Q: What does ML-r2SCAN give for B5H6C5Br2O4 (P-1)?
A: The average electron effective mass is 4.3 m_0.

Task: estimate the ML-r2SCAN result for Tb on top of 6H-SiC(000-1).
Answer: specific interface energy γ_i 0.83 J/m^2

Task: estimate the ML-r2SCAN result for BiNa3S4 (P2/c) (remark: without LO-TO splitting).
Answer: highest optical phonon frequency at Γ 318 cm⁻¹

Task: estimate the ML-r2SCAN result for ZrO2 covered by Be3Ti (remark: a learned potential made the glass; this method failed a lab check).
Answer: effective metal work function 3.82 eV